* BaSrGe10Au8 [Im-3m, no. 229]: ML-DFT (r2SCAN) Im ε_inter at ħω = 1.5 eV 25
* NdRu2Bi2 [I4/mmm, no. 139]: ML-DFT (r2SCAN) Im ε_inter at ħω = 1.5 eV 20